Surrogate-model predictions

formula  symmetry  case  method  remark  result
sapphire (Al2O3)  -  nickel at an aluminum site beside iron substituting for aluminum  surrogate HSE06  shallow levels aren't counted  +2/+1 charge-state transition energy above the VBM 0.53 eV
α-quartz SiO2  P3221  Li_Si-Cu_i complex  estimated HSE06  shallow levels aren't counted  +2/+1 level, VBM-referenced 0.27 eV
diamond  -  Sb_C substitutional defect with substitutional Sn on the C site as its nearest neighbour  estimated HSE06  shallow levels aren't counted  energy of the +1/-1 transition above the valence band top 5.13 eV
4H-SiC  -  substitutional carbon on the silicon sublattice paired with ruthenium substituting for carbon  ML-predicted HSE06  shallow levels aren't counted  +3/+2 level relative to the VBM 0.57 eV
baddeleyite (ZrO2)  -  W_Zr substitutional defect next to a single S atom replacing O  estimated HSE06  shallow levels aren't counted  ε(+4/+2) above the valence band maximum 1.5 eV
silicon  -  Ag on Si's site next to interstitial Mn  ML-predicted HSE06  shallow levels aren't counted  ε(+2/+1) above the valence band maximum 0.09 eV
β-Si3N4  -  1NN complex of the B-on-Si substitution with one Be atom in place of a host Si atom  estimated HSE06  shallow levels aren't counted  transition level above valence band (+1/0) 0.16 eV
ferroelectric orthorhombic HfO2  -  Ag at a site normally held by Hf in the first coordination shell of N occupying one O site  ML-predicted HSE06  shallow levels aren't counted  transition level above valence band (+2/+1) 1.62 eV
crystalline InGaZnO4, with Ga and Zn ordered in rows  -  single Lu atom replacing Ga paired with Zn at a site normally held by In at nearest-neighbour distance  estimated HSE06  shallow levels aren't counted  transition level above valence band (+1/0) 0.24 eV
alpha-quartz GeO2  P3121  one Na atom in place of a host Ge atom and In substituting for Ge on neighbouring sites  surrogate HSE06  shallow levels aren't counted  transition level above valence band (-2/-3) 3.87 eV
HfZrO4  Pc  B occupying one Hf site and Ti occupying one Hf site side by side, an ordered alloy  ML-predicted HSE06  shallow levels aren't counted  -2/-3 charge-state transition energy above the VBM 5.07 eV
bulk 2H-WSe2  -  nearest-neighbor pair of a Ti atom occupying a W site and In on the W site  surrogate HSE06  shallow levels aren't counted  position of the -1/-2 level above the VBM 0.55 eV